About these data: all values are estimated by a machine-learned model of the named method and are neither calculated nor measured. Some random noise has been added.

Entry for the C–vacancy complex (C_{Si}–v_{Si}) in zincblende SiGe (chemically ordered alloy): estimated DFT-HSE06 binding energy of the complex (neutral pair from neutral constituents, positive = bound) = 0.1 eV.
The estimated DFT-HSE06 functional places the binding energy Eb (positive if bound) for neutral defects for a Mo–H defect pair (Mo_i–H_i) in Ge at 1.5 eV.
Property: trap binding energy (last interstitial only, all species neutral, positive if trapped); system: a single H interstitial trapped by a cluster of two Se substituted next to a vacancy in diamond-cubic germanium; estimated DFT-HSE06 value: 2.1 eV.
Evaluating the interfacial work of separation (both surfaces relaxed, impurity retained by the one that binds it more strongly) for YF3(010) coated with TiAl(101), with 2/3 ML of Mn at the boundary (remark: not checked against measurements) with estimated DFT-r2SCAN gives 0.5 J m-2.
We consider the Ir(111)/YF3(111) interface after the addition of H at 0.56 monolayer coverage (remark: this method failed a lab check: a work of adhesion's change between two substrates), for which the estimated r2SCAN+rVV10 relaxed work of adhesion is about 0.3 J m-2.
Estimated DFT-HSE06 puts the binding energy (positive if they attract) (between neutral defects) for antimony substituting for oxygen complexed with strontium substituting for magnesium in B1 magnesium oxide at about -0.1 eV.
The estimated DFT-r2SCAN interfacial dopant segregation energy for Si at a site normally held by Ge at the plane of contact between Bi and Ge(111) (remark: an idealized interface) is about -0.1 eV.
Method: estimated r2SCAN+rVV10; property: impurity-modified work of separation; structure: an interface holding 5.7 Al atoms per square nanometre between W(110) and RhSi(001) (remark: this method has passed no lab check, and failed one on pairs that react); value: 3.68 J m-2.
Entry for Al(111) on LaB6(111) with O at 10.1 atoms per nm² between them (remark: not checked against measurements): estimated DFT-r2SCAN separation energy per unit area (after relaxation, impurity kept on the side that minimizes the energy) = 0.04 J m-2.
The estimated DFT-r2SCAN value of the interfacial segregation energy for the Er3Si5/Si(110) interface with substitutional Sn (remark: an idealized interface) is -0.36 eV.
Here the neutral-interstitial binding energy for the N_i defect added to a vacancy with two Sn on neighbouring lattice sites in diamond cubic Si (Fd-3m) is given by estimated DFT-HSE06 as about 3.5 eV.
According to estimated DFT-r2SCAN, the dopant segregation energy (best interface site relative to the semiconductor interior, negative if the interface is preferred) for the Mn interstitial at the interface between Ti3Cu4 (relaxed from COD 1525233) and SiGe(001) (remark: an idealized interface) equals -2.3 eV.
If estimated r2SCAN+rVV10 is used for an interface holding B at an areal density of 10.4 nm^-2 between Bi(0001) and Al-terminated V2AlC(0001) (remark: this method has passed no lab check, and failed one on pairs that react), the resulting interfacial work of separation is about 0.5 J m-2.
Evaluating the complex binding energy (energy released on pairing) for neutral defects for interstitial Co next to interstitial Li in zinc-blende SiGe (F-43m, an ordered alloy) with estimated DFT-HSE06 gives about 0.6 eV.
The estimated DFT-r2SCAN data give the relaxed interfacial work of separation for a layer of In(101) on a substrate of corundum-structured Al2O3(0001) with 8.9e14 atoms/cm² of N sandwiched between them (remark: not checked against measurements) as about 0.95 J m-2.
In the case of the F interstitial at the buried interface of La3In-covered Si(001) (remark: an idealized interface), the interfacial segregation energy from estimated DFT-r2SCAN is -3.9 eV.
